Learned estimates of DFT results for known or invented materials (not calculations):

Crystal & Symmetry & Functional & Direction-averaged linear expansion coefficient α$_L$(300 K) computed with the r2SCAN functional [×10⁻⁶ K⁻¹] \\
\hline
Ni$_3$Co$_2$GaB$_4$ & P2/m & ML-r²SCAN, quasi-harmonic to first order & 9.8 \\
SnC & Amm2 & ML-r²SCAN, quasi-harmonic to first order & 5.4 \\